Approximate values: calculated results with some random noise added.

In approximate r2SCAN (Ansatz, on a learned potential's structure, coarse mesh), the segregation energy per point defect associated with a Σ9(221) GB in iridium containing a monovacancy at the large-volume site is -1.7 eV.
Approximate PBE0 transition level ε(-3/-1) measured from the VBM for Sr substituting for Hf complexed with Al substituting for Hf in monoclinic hafnium zirconate (HfZrO4) (Pc, alloy in an ordered configuration) (remark: the host may rearrange around Al_Hf–Sr_Hf(-1)): 2.0 eV.
Applied to a Σ5(310) Mo grain boundary with C at interstitial sites 1 and 2 (2-fold supercell), approximate r2SCAN (VASP, on a learned potential's structure, cutoff ev: 450, mesh ang: 32, semicore: True) gives the segregation energy per point defect as about -2.11 eV.
Based on approximate r²SCAN, the transition level ε(-2/0) measured from the VBM for an O self-interstitial complexed with Zr substituting for Hf in baddeleyite-type hafnium(IV) oxide is estimated at 1.69 eV.
For the migration barrier for 3D percolation for H migration by the interstitial mechanism in BN (F-43m, zinc-blende, charge +1), the approximate HSE value is 0.1 eV.
Using approximate r2SCAN with HSE06 band edges, we find that the EF − Ev at the interface for an Yb contact to CdS (000-1) (remark: this method failed a lab check: a barrier's change between two contacts on one III–V crystal; this method failed a lab check: a barrier's change between two nitrides or other such compounds on Si or Ge) is 1.58 eV.
Property: energy of the lowest-lying structure found with net charge +2 and pair distance 5.13 Å, referenced to the closest pair; system: Si on In's site next to Zr on In's site in bixbyite In2O3 (Ia-3); approximate r²SCAN value: 0.4 eV.
The table lists the approximate HSE complex binding energy (neutral defects, positive if bound) for a N monovacancy complexed with C substituting for N in beta-trisilicon tetranitride as about 1.98 eV.
Within the approximate r2SCAN with HSE06 band edges approximation, the Ec − EF at the interface for a Cd contact to GaP (100) (remark: this method failed a lab check: a barrier's change between two contacts on one III–V crystal; this method failed a lab check: a barrier's change between two nitrides or other such compounds on Si or Ge) takes the value about 1.9 eV.
Modelling O substituting for As complexed with C substituting for As in zinc-blende aluminium arsenide with approximate HSE, one finds that the complex binding energy (neutral defects, positive if bound) is 2.02 eV.
